Surrogate-model predictions

[estimated r²SCAN+rVV10] RbSmO2(10-11) on top of CaIn2P2(0001): ideal work of separation = 0.74 J/m²